# Learned estimates of DFT results

Formula, Space group, System, Method, Remark, Result
"glassy Si-Sr-O-N (cation ratio Si:Sr = 58:42, N/(N+O) = 0.4)", -, -, an ML model of a learned potential, -, mass density (ρ) 3.59 g/cm³
Ca2Sc2O5, Ima2, (310) surface, ML-r²SCAN+rVV10, -, surface formation energy 1.55 J m-2
caesium hexafluorotitanate, #186, -, ML-r2SCAN, -, ε(0) 6.8
"junction between NaNbO3 and LaInO3, pseudomorphic on Ba0.5Ca0.5ZrO3(001)", -, -, an ML model of a dielectric-dependent hybrid + SOC, this method failed a lab check, valence-band edge of the first layer above that of the second layer 0.23 eV
amorphous Te73Fe27 oxide, -, -, ML-r2SCAN, a learned potential made the glass, static relative permittivity 20.4
glassy SiPYOx (Si:P:Y = 68:27:5), -, -, ML-r²SCAN+rVV10, a learned potential made the glass, mass density (ρ) 2.43 g/cm³
Ga6RuSb2, #189, -, ML-r2SCAN, -, plasma frequency 4.49 eV
BaSi2O2N2, #60, "Fe replacing Si (Fe_Si), in the growth that favours it most", ML-r²SCAN with HSE06 band edges, further charges may be stable, defect formation energy at mid-gap 2.61 eV
Sr9H9N3O5, #4, -, ML-HSE06, -, estimated electronic band gap 3.64 eV
Ba9YSi6Ge5O13, #166, -, ML-r2SCAN, -, effective mass of holes 0.86 m_e
La3MnGaS7, #88, at 300 K, ML-r2SCAN, -, kL (no isotope scattering) 1.73 W/(m·K)
Zn5Ga3Au2C5N15, #9, -, ML-HSE06, -, estimated electronic band gap 2.87 eV
"glassy Ga–Ge–As–Se (19 at.% Ga, 31 at.% Ge, 22 at.% As and 28 at.% Se)", -, -, ML-r²SCAN+rVV10, a learned potential made the glass, mass density (ρ) 4.99 g/cm³
"melt-quenched amorphous Fe–Zn–Zr–P (56 at.% Fe, 20 at.% Zn, 8 at.% Zr and 16 at.% P)", -, -, ML-r2SCAN, a learned potential made the glass; the modulus is about 15% above a fully relaxed glass's, modulus of elasticity 123 GPa
"melt-quenched amorphous Zr–Hf–Si–B (58 at.% Zr, 17 at.% Hf, 16 at.% Si and 9 at.% B)", -, -, ML-r2SCAN, a learned potential made the glass, energy of formation -0.29 eV/atom
β-Al0.25In0.5Ga1.25O3/β-Ga2O3 on β-Al0.75In0.25GaO3(001), -, -, an ML model of a dielectric-dependent hybrid + SOC, this method failed a lab check, valence-band edge of the first layer above that of the second layer 0.19 eV